an Y$_2$C$_3$(110)/Ca$_3$SnO(110) stack was studied in ML-r2SCAN+rVV10 with HSE06 band edges (remark: this method failed a lab check), where its electron barrier equals 0.41 eV.
monoclinic Cu$_2$Zn$_2$MnSnO$_6$ (Pm, monoclinic) was studied in ML-r2SCAN+U, where its mean electron mass equals 0.41 m_e.
monoclinic Mn$_3$Al$_4$Ni$_8$Rh (P2/m, monoclinic) was studied in ML-r2SCAN, where its plasma frequency equals 4.44 eV.
Within ML-r2SCAN+rVV10, a-HfLaGeSiO$_x$ (Hf:La:Ge:Si = 47:25:21:7) (remark: a learned potential made the glass) is found to have a Young's modulus of 102 GPa.
Within ML-HSE06 with spin–orbit coupling, the Al$_{0.125}$Ga$_{0.875}$As$_{0.5625}$P$_{0.4375}$–In$_{0.125}$Ga$_{0.875}$P heterointerface on Ge(001) (remark: this method failed a lab check) is found to have a hole barrier from the first layer into the second of 0.12 eV.
monoclinic BaCuRuF$_7$ (Cc, monoclinic) was studied in ML-r2SCAN, where its electronic permittivity by r2SCAN equals 3.42.
cubic Mg$_6$Zn$_4$Ni$_5$H$_{30}$ (Fm-3m, cubic) was studied in ML-r2SCAN, where its electronic permittivity equals 6.11.
Within ML-r2SCAN, crystalline MoTaN$_2$ on top of amorphous Al$_2$O$_3$ (remark: a learned potential made the glass) is found to have a unrelaxed work of separation of 1.25 J/m².